Surrogate-model predictions

Ga(010) on ZnO(11−20) (wurtzite structure) was studied in surrogate r2SCAN+rVV10 (remark: this method failed a lab check: a work of adhesion's change between two substrates), where its W_sep equals 1.38 J m⁻².
Within surrogate r2SCAN+rVV10, Sr(10-11) deposited on Mo(110) is found to have a W_sep of 1.98 J m⁻².
Within surrogate r2SCAN+rVV10, Hf5Te4(110) deposited on Pm(0001) is found to have a W_sep of 1.76 J m⁻².
Nb(110) deposited on K2PdCl4(100) was studied in surrogate r2SCAN+rVV10 (remark: this method failed a lab check: work of separation), where its W_sep equals 1.91 J m⁻².
Within surrogate r2SCAN+rVV10, Ti3SiC2(0001) deposited on LaRu2(110) is found to have a W_sep of 4.95 J m⁻².
YGe(010) deposited on orthorhombic SrZrO3(010) was studied in surrogate r2SCAN+rVV10 (remark: this method failed a lab check: work of separation), where its W_sep equals 2.41 J m⁻².
P-6m2 NbN(10-11) on Pnma TiB(101) was studied in surrogate r2SCAN+rVV10, where its W_sep equals 5.71 J m⁻².
Ni3Sn4(001) deposited on Ni2Si(001) was studied in surrogate r2SCAN+rVV10, where its W_sep equals 2.61 J m⁻².
Within surrogate r2SCAN+rVV10, BaTe(100) deposited on MgTi2O5(110) is found to have a W_sep of 0.81 J m⁻².
Within surrogate r2SCAN+rVV10, Mo2B(001) deposited on ZnSe(110) (remark: this method failed a lab check: work of separation) is found to have a W_sep of 2.28 J m⁻².
Cr2AlC(10-10) deposited on NiS(11-20) was studied in surrogate r2SCAN+rVV10, where its W_sep equals 1.7 J m⁻².
Within surrogate r2SCAN+rVV10, BeAl2O4(100) deposited on PbI2(0001) [4H polytype] is found to have a W_sep of 0.36 J m⁻².